Properties predicted by machine learning.

## β-AlGaO3/β-AlInxGa1−xO3 (x = 0.25), pseudomorphic on β-Al0.25Ga1.75O3(010)
an ML model of a dielectric-dependent hybrid with spin–orbit coupling results
remark: this method failed a lab check
conduction-band offset (β-AlIn0.25Ga0.75O3 minus β-AlGaO3): -0.50 eV

## β-AlYO3/β-Al0.5In0.25Ga1.25O3, pseudomorphic on β-Al0.75Ga1.25O3(010)
an ML model of a dielectric-dependent hybrid with spin–orbit coupling results
remark: this method failed a lab check
conduction-band offset (β-Al0.5In0.25Ga1.25O3 minus β-AlYO3): -2.02 eV